Approximate values: calculated results with some random noise added.

We report the approximate r²SCAN metastable transition level above valence band (-1/-2) for the (Zr(Al) + Zn(Al)) complex in corundum (Al2O3) as about 7.3 eV.
In the approximate r²SCAN description of W on Hf's site next to a vacancy of Hf in monoclinic HfO2 (P21/c) (remark: W_Hf–v_Hf can rearrange into a lower defect), the lowest energy found relative to the nearest pair (charge -2, 4.54 Å apart) is about 1.1 eV.
The table lists the approximate r²SCAN segregation energy (from the interior of Si0.25Ge0.75) for C in place of Ge or Si at the interface of Ge on Si0.25Ge0.75(001) (1.59×10¹⁴ per cm²) (remark: the alloy is an ordered stand-in) as about 0.0 eV.
In the case of a bilayer with germanium selenide on top of zirconium nitride iodide (remark: this method failed a lab check: barrier for holes), the hole barrier from the lower sheet into the upper from approximate r²SCAN+rVV10 with HSE06 band edges is about -0.39 eV.
Applied to a bilayer with germanium diiodide on top of BiITe, approximate r²SCAN+rVV10 with HSE06 band edges gives the electron barrier from the lower sheet into the upper as 1.4 eV.
Approximate HSE | the (Sr(Zr) + Sr(Zr)) complex in monoclinic ZrO2 | metastable transition level below conduction band (-3/-4) | 3.73 eV
Density functional theory with approximate HSE puts the top of the highest hop in which the guest moves for migration of the Hf(Ga)–Va(Ga) pair in GaSb (F-43m, zinc-blende, -2 charge state) (remark: At the lowest form or the saddle a carrier is only weakly bound, and spreads over much of the supercell) at 1.1 eV.
Our approximate HSE estimate of the metastable transition level below conduction band (-1/-2) for the Ca(Zr) defect in m-ZrO2 is about 4.64 eV.
